## C27 Mn1 Si26 (F-43m)
ML-r2SCAN results
ρ_calc: 3.3 g/cc